Surrogate-model predictions

Crystal; Space group; System; Method; Binding energy associated with Hf_Al(+1) + Li_Al(-1) → Hf_Al–Li_Al(0) [eV]
α-Al2O3; R-3c; Hf at a site normally held by Al with Li substituting for Al as its nearest neighbour; ML-HSE06; 0.96